Crystal & Space group & Case & Theory & Remark & Result \\
\hline
Ti & P6$_3$/mmc, #194 & single indium impurity atom & ML-r2SCAN meta-GGA & - & heat of solution from its element -0.63 eV \\
largely disordered Al3Ru on amorphous SiO2 & - & - & ML-r2SCAN meta-GGA & a learned potential made the glass; this method failed a lab check & effective work function 3.86 eV \\
SrEuNb$_4$O$_9$ & P2$_1$, #4 & - & ML-r2SCAN meta-GGA & - & shear modulus 88 GPa \\
GaN(000$\bar{1}$)–V$_3$Ge interface & - & - & ML-r2SCAN with HSE06 band edges & this method failed a lab check & electron barrier 0.89 eV \\
GaMo3Se3 & P63/m & - & ML-HSE06 hybrid DFT & - & estimated band gap 0.00 eV \\
SrRhF6 & P312 & - & ML-r2SCAN meta-GGA & without LO-TO splitting & highest zone-center phonon frequency 610 cm-1 \\
K3AuTe & Pnma & - & ML-r2SCAN meta-GGA & - & electronic permittivity 4.13 \\
1L-TiS$_3$ on a Cu(110) electrode & - & - & ML-r2SCAN+rVV10 with HSE06 band edges & this method failed a lab check & electron barrier 0.20 eV \\
AgScO$_2$ & R$\bar{3}$m, #166 & La replacing Sc (La$_{Sc}$) & ML-r2SCAN with HSE06 band edges & further charges may be stable & transition level above valence band (0/-1) 3.44 eV \\
amorphous As10Sb15Te36Se39 & - & - & ML-r2SCAN+D3 & a learned potential made the glass & formation energy 0.00 eV/atom \\
amorphous Co$_{0.75}$Al$_{0.19}$Si$_{0.06}$ & - & - & ML-r2SCAN meta-GGA & a learned potential made the glass & density 7.41 g/cm³ \\
Sc$_6$MgAl$_3$ & P2$_1$/m, #11 & - & ML-r2SCAN meta-GGA & - & mean linear thermal expansion at 300 K 11.4 ppm/K \\